Machine-learning estimates, not calculations

TiSi2 (space group Fddd), Re_Ti + V_Ti complex, C54 by ML-r2SCAN => activation energy for migration 4.72 eV
zinc-blende CdTe, C on interstitial sites with charge -1 by ML-r2SCAN => rate-limiting migration barrier 0.67 eV
GaAs (space group F-43m), Al in interstitial configuration with charge 0, zinc-blende by surrogate HSE06 => migration barrier 1.23 eV
AlAs (space group F-43m), Mo migration by the interstitial mechanism, zinc-blende, charge +2 by surrogate r2SCAN => hopping barrier for long-range diffusion 1.34 eV
LiTaO3 (space group R3c), vacancy-mediated N diffusion, rhombohedral, on O's site, paired with a vacancy of O, charge -1 by ML-r2SCAN => activation energy for migration 3.76 eV
SiC (space group P63mc), -2 state of S_C + V_C complex, 4H by estimated r2SCAN => kinetic barrier to long-range diffusion 4.11 eV
CaF2 (space group Fm-3m), Au migration by the interstitial mechanism, fluorite-type, charge -1 by estimated r2SCAN => hopping barrier for long-range diffusion 0.94 eV
HfO2, Br_O-V_O pair, q = +1, polar orthorhombic by ML-predicted r2SCAN => migration barrier 2.73 eV
θ-Al2O3, diffusing As interstitials carrying total charge +5 by ML-r2SCAN => migration barrier 2.21 eV
tetragonal ZrO2, -1 state of interstitially diffusing I by ML-estimated r2SCAN => diffusion barrier 1.15 eV
WS2 (space group P63/mmc), germanium migration by the interstitial mechanism, bulk 2H, charge +2 by ML-r2SCAN => migration barrier 1.38 eV
ZnTe (space group F-43m), migration of interstitial S, zinc-blende, charge +2 by surrogate HSE06 => kinetic barrier to long-range diffusion 0.8 eV
BAs, Cr interstitial in charge state +3, zinc-blende by ML-estimated HSE06 => migration barrier 2.51 eV
zinc-blende ZnSe, La(i), q = +3 by surrogate r2SCAN => migration barrier 1.31 eV
cubic GaP (gallium phosphide) (space group F4̄3m, No. 216), interstitial vanadium diffusion, zinc-blende, 4+ charge state by ML-estimated HSE06 => migration barrier 2.08 eV
GaN, -4 state of Cd on Ga moving with a neighbouring V_Ga, wurtzite by estimated r2SCAN => migration energy 2.19 eV
ZnO, Re_Zn–V_Zn complex in the +3 charge state, wurtzite by ML-HSE06 => migration barrier 2.18 eV
ZrN (space group Fm-3m), N-site P with an adjacent N vacancy, rock-salt by ML-predicted r2SCAN => long-range migration barrier 4.08 eV
WSe2, F atom at an interstitial site in charge state +1, bulk 2H by ML-r2SCAN => energy barrier for diffusion (excluding formation) 1.46 eV
C (space group Fd-3m), interstitially diffusing Ag, q = +1, diamond-cubic by surrogate r2SCAN => diffusion barrier 2.48 eV
SnO (space group P4/nmm), migration of interstitial Cr, tetragonal, charge 0 by ML-estimated HSE06 => migration barrier 0.85 eV
bixbyite Y2O3, mobile interstitial Cu [+2] by ML-estimated r2SCAN => migration enthalpy 1.07 eV
bixbyite In2O3, interstitial N atom [-1] by surrogate r2SCAN => migration barrier 1.78 eV
hexagonal La2O3, Pt_int, q = +1 by estimated r2SCAN => long-range migration barrier 1.19 eV
cuprite Cu2O, Al_i, q = +1 by estimated HSE06 => migration barrier 0.68 eV
Y3Al5O12 (space group Ia-3d), Pd interstitial in charge state +2, garnet by surrogate HSE06 => hopping barrier for long-range diffusion 0.93 eV
GaSb (space group F-43m), Li migration by the vacancy mechanism, zinc-blende, on Ga's site, paired with a vacancy of Ga, charge +1 by ML-predicted HSE06 => migration barrier 1.34 eV
tetragonal SrTiO3, N interstitial in the +1 charge state by estimated r2SCAN => migration barrier 1.1 eV
orthorhombic YF3, interstitial Sn atom, q = +4 by ML-estimated r2SCAN => kinetic barrier to long-range diffusion 2.08 eV
MgO (space group Fm-3m), Cu_int [+2], rock-salt by estimated r2SCAN => energy barrier for diffusion (excluding formation) 0.51 eV
TiN (space group Fm-3m), substitutional Al on the N sublattice diffusing with a N vacancy, rock-salt by surrogate r2SCAN => migration energy 3.88 eV
Si2N2O (space group Cmc21), interstitial Ga atom in charge state +3, orthorhombic by ML-r2SCAN => rate-limiting migration barrier 0.79 eV